Please note that all values here are machine-learned estimates of the indicated method's results, not actual calculations or measurements. Some random noise has been added.

This section concerns substitutional Ba on the Ti site next to Se substituting for O in anatase TiO2, whose neutral-pair binding energy in surrogate HSE06 is 1.4 eV.
For the binding energy (cost of moving the two defects far apart, all species neutral) for an interstitial Hf atom directly beside Bi occupying one Ti site in tetragonal SrTiO3, the surrogate HSE06 value is 1.4 eV.
The defect binding energy (pair and separate parts all uncharged, positive means bound) for interstitial W and interstitial vanadium side by side in InP, according to surrogate HSE06, is 1.8 eV.
For reference, the surrogate HSE06 defect-defect binding energy for wurtzite GaN with interstitial vanadium sitting right next to a single Sb atom replacing N (remark: all defects neutral) is 1.22 eV.
In the case of the B_i defect in the first coordination shell of a single Hf interstitial in InP, the pairing energy (isolated neutral defects minus neutral pair, positive if bound) from surrogate HSE06 is 1.7 eV.
The surrogate HSE06 result for the pair stabilization energy (energy saved by combining two neutral defects into a neutral complex) of the nearest-neighbour configuration of Se on the O sublattice and Pd substituting for La in rhombohedral LaAlO3 is 2.1 eV.
Turning to one Cr atom in an interstitial position as a nearest neighbour of one Au atom in place of a host Zr atom in monoclinic ZrO2, the surrogate HSE06 pairing energy (isolated neutral defects minus neutral pair, positive if bound) amounts to 5.28 eV.
Going by surrogate HSE06, the defect binding energy (pair and separate parts all uncharged, positive means bound) for a single Bi atom replacing O directly beside an extra Al atom between lattice sites in InGaZnO4 should be about 1.1 eV.
According to surrogate HSE06, the pairing energy (isolated neutral defects minus neutral pair, positive if bound) for the nearest-neighbour pair of one Y atom in place of a host Ga atom and Te on the O sublattice in Ga2O3 equals -0.5 eV.
Our surrogate HSE06 estimate of the defect binding energy (pair and separate parts all uncharged, positive means bound) for monolayer MoTe2 containing As occupying one Mo site and the Hf-on-Te substitution as nearest neighbours is 2.6 eV.
